A fitted model's guesses for possibly hypothetical materials (not first-principles results).

1. trigonal Ba₃As₂S₈ (P3̄m1), S vacancy: ML-DD-RSH-CAM (remark: further charges may be stable) (+/0) thermodynamic transition level above the valence band edge 0.94 eV